Rough figures, taken from calculations and perturbed at random

| Formula | Space group | System | Method | Remark | Result |
|---|---|---|---|---|---|
| monoclinic HfO2 | P21/c | W atom occupying a Hf site beside Ba at a Hf site | approximate HSE06 | some electrons of Ba_Hf–W_Hf(-3) may be the host's own | binding energy (positive if they attract) (Ba_Hf(-2) + W_Hf(-1) → Ba_Hf–W_Hf(-3)) -0.28 eV |
| wurtzite GaN | - | Cd on Ga's site next to Cd on Ga's site | approximate HSE06 | - | pair binding energy (Cd_Ga(0) + Cd_Ga(+1) → Cd_Ga–Cd_Ga(+1)) 0.26 eV |
| diamond cubic Si | - | Au on Si's site next to Ga on Si's site | approximate HSE06 | - | +1/0 ionization level above the VBM 0.36 eV |
| zinc-blende GaAs | - | vacancy left by a missing Ga atom in the first coordination shell of B occupying one Ga site | approximate HSE06 | B_Ga–v_Ga can rearrange into a lower defect; v_Ga can rearrange into a lower defect | complex binding energy, B_Ga(0) + v_Ga(-2) → B_Ga–v_Ga(-2) -0.1 eV |
| monoclinic Ga2O3 | - | first-neighbour pair formed by a single F atom replacing O and a single Cl atom replacing O | approximate HSE06 | - | defect-pair binding energy for Cl_O(+1) + F_O(+1) → Cl_O–F_O(+2) 0.1 eV |
| rutile SnO2 | - | gallium replacing a tin atom paired with antimony at a tin site | approximate HSE06 | - | binding energy associated with Ga_Sn(0) + Sb_Sn(+1) → Ga_Sn–Sb_Sn(+1) 0.03 eV |
| diamond (C) | - | Be on C's site next to P on C's site | approximate HSE06 | - | fixed-charge binding energy (q = 0) 1.37 eV |
| germanium | - | substitutional nitrogen on the germanium sublattice | approximate HSE06 | - | 0/-1 level, VBM-referenced 0.63 eV |
| Hf0.5Zr0.5O2 in hafnia's polar orthorhombic form, with Hf and Zr in alternate (001) planes | - | nearest-neighbor pair of Mg on the Hf site and La replacing a Zr atom | approximate HSE06 | the host may rearrange around La_Zr–Mg_Hf(-1) | -1/-3 thermodynamic level below the CBM 3.86 eV |
| wurtzite ZnO | P63mc | Ag on Zn's site next to N on O's site | approximate HSE06 | the host may rearrange around N_O(+3) | energy released by the reaction Ag_Zn(0) + N_O(+3) → Ag_Zn–N_O(+3) 1.48 eV |
| α-Al2O3 | R-3c | Ga_Al substitution beside Ca substituting for Al | approximate HSE06 | - | E(0/-1) − E_VBM 1.23 eV |
| GeO2 | P3121 | -1 state of interstitially diffusing N, α-quartz | approximate r2SCAN | - | activation energy for migration (in all three dimensions) 1.53 eV |